* Pd7YSb2 (No. 139): ML-r²SCAN reflectivity at 450 nm 53.8 %